Sc$_6$Sr$_5$O$_{14}$(110) slab [Cmc2$_1$] / ML-r²SCAN / ionization energy: 5.1 eV
ordered ZnTe$_{0.5}$S$_{0.5}$(11-20) slab [P3m1] / ML-r²SCAN+rVV10 / ionization energy: 5.4 eV
C$_4$H$_6$N$_2$OS(012) slab [P2$_1$2$_1$2$_1$] / ML-r²SCAN+U / ionization energy: 5.9 eV
Gd2Si2O7 [Pnma], (121) surface / ML-r²SCAN / ionization energy: 6.7 eV
Sb3N5 [P21/c], (10-2) surface / ML-r²SCAN / ionization energy: 5.1 eV
Ce$_3$Li$_2$O$_7$(010) slab [P2/c] / ML-r²SCAN / ionization energy: 5.9 eV
NaKTe(010) slab [Cc] / ML-r²SCAN / ionization energy: 4.0 eV
Ba$_3$SiS$_5$(101) slab [Pnma] / ML-r²SCAN / ionization energy: 4.3 eV
palmierite-type strontium orthovanadate(0001) slab / ML-r²SCAN / ionization energy: 4.7 eV
Mg$_2$OBr$_2$(001) slab [Pnma] / ML-r²SCAN / ionization energy: 7.0 eV
Co$_2$Ge$_3$O$_8$(100) slab [C2/m] / ML-r²SCAN / ionization energy: 4.8 eV
Cr$_7$BiY$_8$O$_{24}$(02-3) slab [P-1] / ML-r²SCAN+U / ionization energy: 5.0 eV